| Formula | Symmetry | Theory | ΔE to next VB (same spin) [eV] |
|---|---|---|---|
| Ga2NiSO6 | C2/c | ML-r2SCAN+U | 0.020 |